Surrogate-model predictions

{"formula": "Pnma GdScO3(110) on Fm-3m Ba2MgWO6(111)", "xc": "estimated r2SCAN+rVV10", "separation work [J m-2]": 1.74}
{"formula": "tetragonal Ta2Ni (110) on α-Al (111)", "xc": "estimated r2SCAN+rVV10", "separation work [J m-2]": 5.17}
{"formula": "cubic SiGe (110) on tetragonal CuGaS2 (101)", "xc": "estimated r2SCAN+rVV10", "separation work [J m-2]": 1.27}
{"formula": "tetragonal Sn (110) on tetragonal Hf3Si2 (110)", "xc": "estimated r2SCAN+rVV10", "separation work [J m-2]": 3.07}